Surrogate-model predictions

surrogate HSE06 hybrid DFT gives interstitial F next to interstitial O in wurtzite GaN (space group P63mc) a pairing energy (positive if bound) for F_i[-1] + O_i[0] ⇌ (F_i–O_i)[-1] of 0.9 eV.

estimated HSE06 hybrid DFT gives Ba on Hf's site next to interstitial O in monoclinic HfO2 (space group P21/c) a pairing energy (positive if bound) for neutral defects of 1.6 eV.

surrogate HSE06 hybrid DFT gives an In-on-Ti substitution adjacent to a Mg-on-Ti substitution in anatase TiO2 a pairing energy (positive if bound) for neutral defects of 0.45 eV.

ML-HSE06 hybrid DFT predicts that Al on Zr's site next to a vacancy of Zr in monoclinic ZrO2 (space group P21/c) has a pairing energy (positive if bound) for Al_Zr[-1] + Va_Zr[0] ⇌ (Al_Zr–Va_Zr)[-1] of 0.79 eV.

ML-predicted HSE06 hybrid DFT gives Se on O's site next to interstitial Zn in wurtzite ZnO (space group P63mc) a pairing energy (positive if bound) for Se_O[0] + Zn_i[+2] ⇌ (Se_O–Zn_i)[+2] of 0.29 eV.

ML-predicted HSE06 hybrid DFT gives Mg on C's site next to interstitial N in C (space group Fd-3m) a pairing energy (positive if bound) for Fermi energy at the valence band edge of 3.76 eV.

ML-estimated HSE06 hybrid DFT predicts that a La-on-In substitution adjacent to a Zr-on-In substitution in bixbyite In2O3 has a pairing energy (positive if bound) for neutral defects of 0.12 eV.

surrogate HSE06 hybrid DFT predicts that a Be-on-Si substitution adjacent to a Cl-on-C substitution in beta-SiC has a pairing energy (positive if bound) for Be_Si[-2] + Cl_C[+3] ⇌ (Be_Si–Cl_C)[+1] of 4.41 eV.

ML-HSE06 hybrid DFT gives a N-on-Sb substitution adjacent to Be at an interstitial site in zincblende GaSb (space group F-43m) a pairing energy (positive if bound) for N_Sb[0] + Be_i[+2] ⇌ (N_Sb–Be_i)[+2] of 0.44 eV.

surrogate HSE06 hybrid DFT gives O at an interstitial site adjacent to O at an interstitial site in diamond-cubic Ge a pairing energy (positive if bound) for O_i[0] + O_i[0] ⇌ (O_i–O_i)[0] of 0.6 eV.

surrogate HSE06 hybrid DFT gives Lu on Ga's site next to Ti on Ga's site in β-Ga2O3 (space group C2/m) a pairing energy (positive if bound) for Fermi energy at mid-gap of 0.11 eV.

ML-HSE06 hybrid DFT gives a C-on-As substitution adjacent to a Se-on-As substitution in CuAu-I ordered In0.5Ga0.5As (alloy with ordered site occupancy) a pairing energy (positive if bound) for C_As[-1] + Se_As[+1] ⇌ (C_As–Se_As)[0] of 0.29 eV.